Surrogate-model predictions

According to ML-predicted HSE06, the (Sc(C) + Ga(Si)) complex in 4H-CSi (remark: shallow levels aren't counted) has a (1+/0) CTL above the VBM of 1.11 eV.